Properties predicted by machine learning for possibly hypothetical materials (not simulated directly):

Within ML-DFT (r2SCAN), Mn2SrSi2 (space group I4/mmm) (remark: without LO-TO splitting) is found to have a highest Γ-point phonon frequency of 328 cm-1.